ML-r²SCAN gives Pt2Sn3 on InGaAs2(001) an interface energy per unit area of 0.77 J/m2.
ML-r²SCAN gives diamond(001) contacted by NbPt2 an interface energy per unit area of 4.46 J/m2.
ML-r²SCAN gives InGaAs2(001) contacted by PdTe an interface energy per unit area of 0.60 J/m2.
ML-r²SCAN gives InGaAs2(110) contacted by YSi an interface energy per unit area of -0.47 J/m2.
ML-r²SCAN predicts that Si(110) contacted by Rh3Te2, with interfacial Hf has an interface energy per unit area of -1.03 J/m2.
ML-r²SCAN predicts that GaN(10-10) contacted by Cd has an interface energy per unit area of 1.35 J/m2.
ML-r²SCAN gives Mo on AlGaN2(10-10) an interface energy per unit area of 2.15 J/m2.
ML-r²SCAN gives GaN(0001) contacted by PdCoO2 an interface energy per unit area of -1.58 J/m2.
ML-r²SCAN predicts that Ge(111) contacted by Ni5Ga3 has an interface energy per unit area of 0.69 J/m2.
ML-r²SCAN gives ZnSe(001) contacted by ScNi2Ga an interface energy per unit area of -0.38 J/m2.
ML-r²SCAN predicts that ZnTe(110) contacted by Ti3Rh5 has an interface energy per unit area of 0.99 J/m2.
ML-r²SCAN predicts that GaP(110) contacted by FeGe has an interface energy per unit area of 1.51 J/m2.
ML-r²SCAN predicts that InAlAs2(001) contacted by Re2P has an interface energy per unit area of 1.48 J/m2.
ML-r²SCAN predicts that V3Sn on In2AsP(110) has an interface energy per unit area of 0.47 J/m2.
ML-r²SCAN gives AlP(001) contacted by Ti3SiC2 an interface energy per unit area of -0.52 J/m2.
ML-r²SCAN gives ZnS(001) contacted by TaPd3 an interface energy per unit area of 1.10 J/m2.
ML-r²SCAN predicts that CaGe on diamond(111) has an interface energy per unit area of 3.25 J/m2.
ML-r²SCAN predicts that HfPd3 on CdS(0001) has an interface energy per unit area of 0.89 J/m2.
ML-r²SCAN predicts that GaN(0001) contacted by Nb6C5 has an interface energy per unit area of 0.09 J/m2.
ML-r²SCAN predicts that ZnS(001) contacted by Rh2Sb has an interface energy per unit area of 1.05 J/m2.
ML-r²SCAN predicts that CdTe(001) contacted by AuGa2 has an interface energy per unit area of 0.53 J/m2.
ML-r²SCAN gives BeTe(001) contacted by Pt3Si an interface energy per unit area of 0.66 J/m2.
ML-r²SCAN gives Si(001) contacted by ZrNi2Ga, with interfacial Zr an interface energy per unit area of -0.01 J/m2.
ML-r²SCAN gives BP(110) contacted by CuAl an interface energy per unit area of 1.81 J/m2.
ML-r²SCAN gives In2AsP(110) contacted by Ti2In5 an interface energy per unit area of 0.67 J/m2.
ML-r²SCAN gives 4H-SiC(0001) contacted by YCu2 an interface energy per unit area of 1.21 J/m2.
ML-r²SCAN gives AlGaN2(0001) contacted by Mo3Si an interface energy per unit area of 1.84 J/m2.
ML-r²SCAN predicts that AlSb(001) contacted by Nb3Ga has an interface energy per unit area of 0.75 J/m2.
ML-r²SCAN gives GaAs(001) contacted by YPt2 an interface energy per unit area of 0.34 J/m2.
ML-r²SCAN predicts that InAlAs2(110) contacted by Zr2Ag has an interface energy per unit area of -0.63 J/m2.
ML-r²SCAN predicts that Ti3Pd5 on CdTe(001) has an interface energy per unit area of 0.49 J/m2.
ML-r²SCAN gives GaSb(001) contacted by Pb an interface energy per unit area of 0.41 J/m2.